Estimates from a network trained on simulations for known or invented materials.

We ran ML-DFT (r2SCAN) on CrGa<sub>4</sub> [Im-3m, no. 229] and found that its vibrational free energy F<sub>vib</sub> at T = 200 K is 13.2 meV/atom.
When Ba<sub>24</sub>HgHf<sub>5</sub>O<sub>36</sub> [P-1, no. 2] is calculated with ML-r²SCAN+U, the vibrational free energy F<sub>vib</sub> at T = 200 K is 19.4 meV/atom.
When Pb2Cu(OH)4I2 [P4mm] is calculated with ML-r²SCAN+rVV10, the vibrational free energy F<sub>vib</sub> at T = 200 K is 99.9 meV/atom.
We ran ML-r²SCAN+rVV10 on CuInHfTe<sub>3</sub> [Cm, no. 8] and found that its vibrational free energy F<sub>vib</sub> at T = 200 K is -22.2 meV/atom.